Machine-learning estimates, not calculations

{"formula": "4H-SiC", "case": "complex of a Cl_C substitution and a Sc_Si substitution", "xc": "surrogate HSE06", "binding energy (positive if they attract) (Cl_C(+3) + Sc_Si(-1) → Cl_C–Sc_Si(+2)) [eV]": 2.28}